ML-r2SCAN predicts that YPt₂ on 6H-SiC(0001) has an interface energy of 1.17 J/m².
ML-r2SCAN gives GdSi₂ on AlGaSb₂(110) an interface energy of -0.03 J/m².
ML-r2SCAN gives Re₂P on Si(110) an interface energy of 1.16 J/m².
ML-r2SCAN gives YZn on GaSb(110) an interface energy of -0.84 J/m².
ML-r2SCAN predicts that ScGa₂ on CdZnTe₂(001) has an interface energy of 0.22 J/m².
ML-r2SCAN gives Sc on β-Ga2O3(100) an interface energy of -6.83 J/m².
ML-r2SCAN predicts that Ni2Ge on SiGe(001) has an interface energy of 0.74 J/m².
ML-r2SCAN predicts that Y₂Au on ZnO(0001̄) has an interface energy of -5.96 J/m².
ML-r2SCAN gives Zr₂Si on AlGaSb₂(110) an interface energy of 0.75 J/m².
ML-r2SCAN gives MoAl5 on In2AsP(001) an interface energy of 0.92 J/m².
ML-r2SCAN gives Sc₃CoC₄ on CdZnTe₂(110) an interface energy of 0.03 J/m².
ML-r2SCAN predicts that MgB2 on GaAs(110) has an interface energy of 0.87 J/m².
ML-r2SCAN gives Ta₃Sn on SiGe(100) an interface energy of 0.74 J/m².
ML-r2SCAN predicts that PdSi on ZnS(110) has an interface energy of 1.07 J/m².
ML-r2SCAN predicts that VPd₃ on CdSe(101̄0) has an interface energy of 0.67 J/m².
ML-r2SCAN predicts that HfSi₂ on Ge(110) has an interface energy of 0.82 J/m².
ML-r2SCAN gives Nb₃Au on CdSe(0001) an interface energy of 0.35 J/m².
ML-r2SCAN gives Pt3Sn on AlGaSb2(110) an interface energy of -0.55 J/m².
ML-r2SCAN gives Ti₅Si₃ on β-Ga₂O₃(2̄01) an interface energy of -2.19 J/m².
ML-r2SCAN gives YIr₂ on Si(111) an interface energy of -0.34 J/m².
ML-r2SCAN gives ZrN on AlP(110) an interface energy of 1.66 J/m².
ML-r2SCAN predicts that PtTe on GaAs(100) has an interface energy of 0.58 J/m².
ML-r2SCAN gives Nb₃Sn on ZnO(0001̄) an interface energy of -1.49 J/m².
ML-r2SCAN predicts that TaRu on InAlP2(110) has an interface energy of 0.42 J/m².
ML-r2SCAN gives LaRh₂ on GaAs(100) an interface energy of -0.27 J/m².
ML-r2SCAN predicts that Hf₃Rh₅ on Si(111), with interfacial Sr has an interface energy of -0.08 J/m².
ML-r2SCAN predicts that ZrZn on 6H-SiC(0001̄) has an interface energy of 1.61 J/m².
ML-r2SCAN gives Sm on ZnO(0001̄) an interface energy of -7.10 J/m².
ML-r2SCAN gives Gd₃Si₅ on α-Ga₂O₃(0001) an interface energy of -3.65 J/m².
ML-r2SCAN predicts that TaSn₂ on GaN(101̄0) has an interface energy of 1.35 J/m².
ML-r2SCAN gives V₃Ir on InAs(110) an interface energy of 1.30 J/m².
ML-r2SCAN predicts that InP₃ on Ga₂AsP(001) has an interface energy of 0.82 J/m².